Throughout this document, values are a machine-learned model's estimates of what the named functional would produce, not calculations or measurements. Some random noise has been added.

Estimated segregation energy (best interface site versus semiconductor bulk, negative values favour pile-up) for the Ti_i defect placed at the Os (hcp)-on-Si(111) interface (remark: an idealized interface) (estimated DFT (r2SCAN)): -2.27 eV.
Entry for interstitial Al next to interstitial Zr in hexagonal La2O3 (P-3m1): estimated hybrid DFT (HSE06) binding energy (positive if they attract) (between neutral defects) = 0.1 eV.
The estimated hybrid DFT (HSE06) result for the neutral-interstitial binding energy of an extra S atom between lattice sites added to the AlV complex in diamond cubic silicon (Fd$\bar{3}$m) is 5.2 eV.
At the estimated hybrid DFT (HSE06) level, the binding energy of the complex (neutral defects, > 0 is attractive) for the Bi-Sb pair (BiSi–SbGe) in zinc-blende SiGe (modeled as an ordered alloy) is 0.6 eV.
With the estimated r2SCAN+rVV10 functional, the relaxed adhesion energy (work per area to split the interface, minimized over which surface keeps the impurity) for the Sn(100)/SiC(112̄0) (4H type) junction incorporating O at a coverage of 1 ML (remark: this method failed its lab check) works out to 2.6 J m-2.
We report the estimated hybrid DFT (HSE06) pair binding energy (positive if bound) for neutral pair from neutral constituents for Zn on Si's site next to interstitial N in diamond cubic Si (Fd-3m) as 2.21 eV.
Note that the estimated hybrid DFT (HSE06) total binding energy (fully separated minus clustered, neutral charge states throughout) for the C3TeV complex in silicon is about 4.8 eV.
The estimated DFT (r2SCAN) data give the segregation energy (negative when the best interface site is more stable than a site inside the semiconductor) for N at a site normally held by Si at the boundary between Si(110) and a film of Er₃Si₅ (remark: an idealized interface) as -3.4 eV.
